Estimated by a model fitted to DFT

surrogate r2SCAN+rVV10 gives Cmcm HfSi2(010) on P42/n Zr3Si(100) an ideal work of separation of 3.4 J/m2.
surrogate r2SCAN+rVV10 gives W(110) on Na2O(110) (antifluorite structure) (remark: this method failed a lab check: a work of adhesion's change between two substrates) an ideal work of separation of 1.55 J/m2.
surrogate r2SCAN+rVV10 gives rhombohedral InF₃(101̄4) on top of M-LiTa₃O₈(110) an ideal work of separation of 1.1 J/m2.
surrogate r2SCAN+rVV10 gives rhombohedral LaCuO₃(112̄0) on top of tetragonal Nb₃B₂(110) an ideal work of separation of 5.44 J/m2.
surrogate r2SCAN+rVV10 gives the WB(112)/Sr(111) interface (remark: this method has passed no lab check, and failed one on pairs that react) an ideal work of separation of 2.17 J/m2.
surrogate r2SCAN+rVV10 gives tetragonal Nb₄N₅(100) on top of hcp Er(0001) an ideal work of separation of 3.66 J/m2.
surrogate r2SCAN+rVV10 predicts that Cmcm TiSi2(021) on Fd-3m Si(110) (remark: this method failed a lab check: work of separation) has an ideal work of separation of 2.25 J/m2.
surrogate r2SCAN+rVV10 gives PbFCl-type NdSF(001) on top of tetragonal Bi₂O₂Se(112) an ideal work of separation of 0.51 J/m2.